Machine-learning estimates for materials that may not exist (not simulated directly)

- H$_{3}$Mo$_{3}$O$_{6}$Pr (R3m, No. 160): ML-r2SCAN (remark: without LO-TO splitting) highest Γ-point phonon frequency 2107 cm⁻¹
- Ca$_{12}$Fe$_{14}$O$_{33}$ (I$\bar{4}$, No. 82): ML-DD-r2SCANH predicted bandgap 2.96 eV
- Ba$_{3}$IrO$_{6}$Tl (R$\bar{3}$c, No. 167), (11$\bar{2}$3)-oriented surface, from the bulk band edges: ML-HSE06 ionization potential (IP) 3.80 eV
- CuGaF6 (C2/m): ML-r2SCAN+rVV10 electron effective mass 14.1 m₀
- Tl(0001)–phosphorene monolayer interface: ML-r2SCAN+rVV10 ideal work of separation (unrelaxed) 0.54 J m⁻²
- Pt with P in solid solution (600 K): ML-r2SCAN ΔG$_{seg}$ at grain boundaries -1.43 eV
- BLa$_{4}$Lu$_{3}$O$_{15}$ (P$\bar{1}$, No. 2): ML-r2SCAN hole effective mass m$_{p}$* 4.6 m₀
- BaHO$_{9}$P$_{3}$ (P2$_{1}$2$_{1}$2$_{1}$, No. 19), (H_Ba + Ba_H) defect complex, charge: 0: ML-r2SCAN antisite pair formation energy (nearby sites) 2.78 eV